Compound & Symmetry & Theory & Effective mass of a hole (m*$_{h}$) [m0] \\
\hline
scandium aluminum thallium arsenide ScAlTl$_{2}$As$_{4}$ & No. 147 & ML-r²SCAN+rVV10 & 0.49 \\